Estimates, from a fitted model

For each compound: ML-estimated modulus of elasticity [GPa]; ML-estimated volume per atom [Å³/atom]
AlCNZr3 [P6_3/mmc] = 270 15.1
Mg2NdO6Ta = 210 11.8
Hf0.11Nb0.89B2 = 532 9.1
Ti0.44Mn0.48V0.072Nb0.008Si = 270 13.2
LaNi6Ti2 = 160 14.2
Ti0.54Cr0.2024Co0.0176Si0.24C = 270 10.8
Hf0.41Zr0.59B2 = 532 10.0
Sc5Ni4Ge14 = 140 16.7
Fe2MoSi4 = 320 12.5
Gd6O12Se [R-3] = 170 13.7
Hf0.12Nb0.88B2 = 533 9.1
Ba0.15Sr0.85Pd3O4 = 160 12.5
C4GdNbTaZr = 370 12.8
PtTm2 = 78 24
Mn5Ge2 = 140 13.6
H7N3Nb2Se = 55 10.5